Estimates, from a fitted model

Columns: ML-estimated thermal conductivity λ [W/m·K]; ML-estimated Debye characteristic temperature [K]; ML-estimated polycrystalline bulk modulus [GPa]; ML-estimated formation enthalpy [eV atom⁻¹]
BRbSe2 | 1.40 139 13.9 -0.74
Mg0.42Fe0.58SiO3 | 4.16 618 129 -2.80
potassium lithium nitride (KLi2N) | 4.15 371 29.8 -0.25
MnPTe3 | 3.39 161 28.4 -0.26
rubidium bismuth telluride (RbBiTe2) | 0.68 157 27.6 -0.61
sodium strontium magnesium fluoride (NaSrMg2F7) | 2.21 457 71 -3.81
potassium samarium niobium selenide (KSmNb2Se7) | 0.64 181 33.5 -1.23
BiClMnPbS3 | 0.66 195 37.9 -0.73
yttrium palladium arsenide (YPdAs) | 2.38 285 108 -1.26
gadolinium terbium gallium oxide (Gd2.8Tb0.2Ga5O12) | 5.1 503 172 -2.89
YbI3O9 | 1.72 255 44.2 -1.06
Hg0.85Cd0.15Te | 0.86 139 42.9 -0.21
F-43m ZrNi4Ga | 10.1 389 181 -0.49
cerium erbium arsenide (CeEr2As3) | 2.25 276 88 -1.61
ytterbium europium manganese antimonide (Yb0.95Eu0.05Mn2Sb2) | 3.05 215 42.0 -0.55
K3Ag3P2 | 1.17 196 25.6 -0.34
In2SeS | 3.18 188 35.6 -0.65
Sc0.4Yb1.6Si2O7 | 3.90 515 155 -3.50
AgSbS1.8Se0.2 (Fm-3m, #225) | 0.284 169 29.8 -0.24
Cu-Sn-Bi compound CuSnBi (F-43m, #216) | 24.1 167 57 0.00
tin phosphide (Sn3P2) | 23.5 263 52 -0.14
cesium aluminum selenide (CsAlSe2) | 1.04 137 15.8 -1.40
TiGeSe | 7.4 421 112 -0.90
K2SiWO6 | 2.36 364 63 -2.56
P2RbNi2 | 18.3 262 46.4 -0.58
praseodymium gold selenide (PrAuSe3) | 0.82 195 53 -1.09
Nb3GaTe6 | 1.41 207 63 -0.58
Ag2GeO3 | 1.15 231 79 -1.01
Co-Mo-Sn compound CoMoSn | 8.2 348 166 -0.03
Ag8SiSe6 | 0.247 151 48.0 -0.23